Estimated by a model fitted to DFT

diamond cubic Si (space group Fd-3m), Ag_Si-Li_i pair by ML-estimated HSE06 → binding energy with pair and constituents neutral 1.2 eV
β-Si3N4 (space group P63/m), nearest-neighbor pair of a S atom occupying a N site and a Ga atom occupying a Si site by estimated HSE06 → binding energy (positive if they attract) (Fermi level at mid-gap) 1.03 eV
θ-Al2O3 (space group C2/m), Hf occupying one Al site and Sb occupying one Al site on neighbouring sites by ML-estimated HSE06 → energy gain upon Hf_Al(-1) + Sb_Al(-1) → Hf_Al–Sb_Al(-2) 1.07 eV
2H-MoS2, nearest-neighbour configuration of substitutional Sc on the Mo site and the Ba-on-Mo substitution by ML-estimated HSE06 → binding energy (positive if they attract) (Ba_Mo(-1) + Sc_Mo(-2) → Ba_Mo–Sc_Mo(-3)) -0.09 eV
BN (space group F-43m), nearest-neighbor pair of Ta at a B site and Li replacing a B atom by surrogate HSE06 → binding energy (positive if they attract) (Li_B(-2) + Ta_B(0) → Li_B–Ta_B(-2)) 0.78 eV
zinc-blende GaAs, As_Ga substitution next to phosphorus at a gallium site by surrogate HSE06 (remark: shallow levels aren't counted) → +1/0 charge-state transition energy above the VBM 0.85 eV
tetragonal rutile SnO2, nearest-neighbor pair of magnesium replacing a tin atom and calcium at a tin site by ML-HSE06 (remark: shallow levels aren't counted) → depth of the 0/-1 level below the CBM 1.69 eV
La2O3 (space group P-3m1), Cl migration by the vacancy mechanism, hexagonal, on O's site, paired with a vacancy of O, charge +3 by ML-r2SCAN → diffusion barrier 1.36 eV
bixbyite In2O3 (space group Ia-3), 1NN complex of the K_i defect with Mo occupying one In site by ML-predicted HSE06 → equilibrium binding energy at the host's own trapped hole's level -0.99 eV
wurtzite GaN, nearest-neighbour pair of one Li atom in an interstitial position and H at an interstitial site by ML-estimated HSE06 (remark: shallow levels aren't counted) → thermodynamic charge transition level (+2/0) from the valence band 2.21 eV
4H-SiC, Ta in place of one C atom beside As substituting for C by surrogate HSE06 (remark: shallow levels aren't counted) → ε(+2/+1) − E_V 2.32 eV
monoclinic ZrO2, Al_Zr substitutional defect as a nearest neighbour of one As atom in place of a host Zr atom by estimated HSE06 → binding energy for E_F pinned at the host's own trapped hole's level 0.42 eV
2H-WS2, Ge_W-Sn_W complex by surrogate HSE06 → binding energy for Ge_W(-1) + Sn_W(-1) → Ge_W–Sn_W(-2) -0.1 eV
polar orthorhombic HfO2, Si on Hf's site next to interstitial C by estimated HSE06 (remark: shallow levels aren't counted) → ε(0/-2) above the valence band maximum 3.91 eV
hafnon (HfSiO4), nearest-neighbour pair of an interstitial Mn atom and P on the Si sublattice by ML-HSE06 → binding energy (positive if they attract) (P_Si(+1) + Mn_i(+2) → P_Si–Mn_i(+3)) -0.71 eV
α-quartz SiO2 (space group P3221), Sn on Si's site next to interstitial Be by estimated HSE06 → binding energy (positive if they attract) (Fermi level at mid-gap) 0.9 eV
zinc-blende AlAs, tellurium in place of one arsenic atom beside lithium at an aluminum site by ML-estimated HSE06 (remark: shallow levels aren't counted) → location of ε(0/-1) above the valence band edge 0.41 eV
Y2O3, O-site P with an adjacent O vacancy carrying total charge -1, bixbyite by ML-r2SCAN → migration energy 3.01 eV
HfZrO4 (space group Pc), complex of In at a Zr site and Ti at a Hf site, an ordered alloy by ML-HSE06 (remark: shallow levels aren't counted) → -2/-3 thermodynamic level (from VBM) 5.24 eV
fluorite CeO2, Al_Ce-Ce_i complex by ML-estimated HSE06 → binding energy associated with Al_Ce(-1) + Ce_i(+1) → Al_Ce–Ce_i(0) 1.52 eV
wurtzite AlN (space group P63mc), Fe_Al-Zr_Al pair by ML-estimated HSE06 (remark: shallow levels aren't counted) → charge transition level (0/-1) below the conduction band minimum 0.76 eV
quartz-type GeO2, nearest-neighbour configuration of S at a site normally held by O and interstitial Mn by ML-predicted HSE06 (remark: shallow levels aren't counted) → thermodynamic +4/+3 level above the valence band 0.37 eV
zircon (ZrSiO4), In on Si's site next to Mo on Zr's site by estimated HSE06 → fixed-charge binding energy (q = +2) 0.3 eV
SiGe, ordered as zinc blende (the real alloy is random), 1NN complex of B on the Ge sublattice with one P atom in place of a host Si atom by estimated HSE06 → reaction energy gain for B_Ge(-1) + P_Si(+1) → B_Ge–P_Si(0) 0.23 eV
romarchite (SnO), K_Sn-Cu_i pair by estimated HSE06 → Fermi-level-dependent binding energy at the conduction band's bottom 0.36 eV
Ga2O3 (space group C2/m), interstitial He [+2], β-phase by ML-estimated r2SCAN → migration barrier 0.77 eV
zinc-blende CdTe, nearest-neighbor pair of a C atom at an interstitial site and a N_Te substitution by surrogate HSE06 → charge-conserving binding energy for N_Te(-1) + C_i(0) → N_Te–C_i(-1) 0.87 eV
ZnO (space group P63mc), Sr migration by the vacancy mechanism, wurtzite, on Zn's site, paired with a vacancy of Zn, charge -2 by ML-predicted HSE06 → long-range migration barrier 1.46 eV
zinc-blende BAs, Ca_B-Ca_B complex by surrogate HSE06 → energy lowering upon pairing, Ca_B(0) + Ca_B(+1) → Ca_B–Ca_B(+1) 0.89 eV
rhombohedral LaAlO3, complex of one Y atom in place of a host Al atom and a single Mn interstitial at nearest-neighbour separation by ML-predicted HSE06 → energy gain upon Y_Al(0) + Mn_i(-1) → Y_Al–Mn_i(-1) 0.28 eV
zinc-blende ZnSe (space group F-43m), interstitial H paired with an extra, interstitial Mn atom by ML-estimated HSE06 (remark: shallow levels aren't counted) → E_C − ε(+2/+1) 1.37 eV
diamond, Ba on C's site next to interstitial H by ML-predicted HSE06 → binding energy, neutral complex from neutral partners 3.66 eV